Machine-learning estimates, not calculations

low quartz (SiO2), Li_i-Na_i pair
functional: ML-predicted HSE06
binding energy (attraction positive) for Li_i(-1) + Na_i(+1) → Li_i–Na_i(0): 2.18 eV

orthorhombic HfO2 (hafnium dioxide) [Pca21], defect pair of a Mg dopant on a Hf site and interstitial vanadium
functional: ML-HSE06
association energy (> 0 is attractive) for (Mg(Hf)–vanadium(i))′′ from Mg(Hf)′′ + vanadium(i)^{×}: 0.48 eV

sapphire (Al2O3), Sn-on-Al substitution with the Ge-on-Al substitution as its nearest neighbour
functional: estimated HSE06
equilibrium binding energy at the valence band's top: -0.45 eV

monoclinic ZrO2, Hf on Zr's site next to Se on O's site
functional: ML-estimated HSE06
binding energy in the neutral charge state: -0.01 eV

crystalline InGaZnO4, with Ga and Zn ordered in rows, nearest-neighbor pair of a hydrogen interstitial and interstitial beryllium
functional: surrogate HSE06
E_B (neutral): -0.35 eV

wurtzite AlN [P63mc], complex of substitutional Mg on the Al sublattice and a Ta atom occupying an Al site
functional: ML-estimated HSE06
neutral-state association energy: 4.36 eV

beta-Ga2O3, B on Ga's site next to a vacancy of Ga
functional: ML-HSE06
binding energy (positive if they attract) (between neutral defects): 0.42 eV

HfZrO4 [Pc], nearest-neighbor pair of Ta substituting for Zr and Ag on the Hf site, an ordered alloy
functional: estimated HSE06
binding energy of the pair in charge state +1: 0.23 eV

diamond-cubic Ge [Fd-3m], Zn_Ge substitutional defect in the first coordination shell of a single C atom replacing Ge
functional: estimated HSE06
charge-neutral pair binding energy: 0.4 eV

zircon-type HfSiO4, nearest-neighbor pair of a Sr_Hf substitution and boron in place of one silicon atom
functional: estimated HSE06
E_B (neutral): 1.43 eV

rutile GeO$_{2}$, vanadium interstitial defect paired with a substitutional gallium impurity at the germanium site
functional: ML-estimated HSE06
pairing energy (neutral defects, isolated defects minus complex): 3.92 eV

SiGe, ordered as zinc blende (the real alloy is random), Sb substituting for Si and the Bi_Ge substitutional defect side by side
functional: surrogate HSE06
binding energy at E_F = the valence band's top: -0.43 eV

alpha-SnO [P4/nmm], substitutional fluorine on the oxygen sublattice paired with sulfur replacing an oxygen atom
functional: ML-predicted HSE06
neutral complex dissociation energy: 0.07 eV

silicon, nearest-neighbor pair of Sn substituting for Si and Be on the Si site
functional: ML-HSE06
binding energy (positive if they attract) (Fermi level at mid-gap): 0.07 eV

bixbyite Y2O3, substitutional Se on the O sublattice next to the O vacancy
functional: surrogate HSE06
complex binding energy for total charge -2: 0.56 eV

beta-Si3N4 [P63/m], Si_N-Ta_Si pair
functional: ML-predicted HSE06
defect-pair binding energy for Si_N(+1) + Ta_Si(+1) → Si_N–Ta_Si(+2): -0.28 eV

cuprite Cu2O, Cd_Cu-Sn_Cu pair
functional: ML-predicted HSE06
complex binding energy with E_F at the conduction band's bottom: 0.23 eV

diamond, S_C substitutional defect with one O atom in an interstitial position as its nearest neighbour
functional: estimated HSE06
E_B (neutral): 4.39 eV

bixbyite In2O3, nearest-neighbour configuration of Ga at a site normally held by O and an extra Cl atom between lattice sites
functional: estimated HSE06
binding energy (attraction positive) for Ga_O(-1) + Cl_i(+1) → Ga_O–Cl_i(0): 1.09 eV

In0.5Ga0.5As, with In and Ga in alternate (001) planes (the real alloy is mostly random), single Ge atom replacing Ga paired with W on the In sublattice at nearest-neighbour distance
functional: ML-estimated HSE06
neutral binding energy: -0.24 eV

2H-MoS2 [P63/mmc], Re substituting for Mo immediately neighbouring a single Na interstitial
functional: surrogate HSE06
binding energy (positive if they attract) (Re_Mo(0) + Na_i(+1) + e⁻ → Re_Mo–Na_i(0)): -0.04 eV

wurtzite GaN [P63mc], Ta_Ga substitution next to a Ga_i interstitial
functional: ML-HSE06
binding energy (positive if they attract) (Ta_Ga(0) + Ga_i(+1) → Ta_Ga–Ga_i(+1)): 1.4 eV

BN [F-43m], nearest-neighbor pair of a W atom occupying a B site and Ta substituting for B
functional: ML-estimated HSE06
binding energy (positive if they attract) (Ta_B(+2) + W_B(+2) → Ta_B–W_B(+4)): -1.87 eV

rutile TiO2, nearest-neighbor pair of a K interstitial and Sc in place of one Ti atom
functional: ML-predicted HSE06
neutral-state association energy: 3.16 eV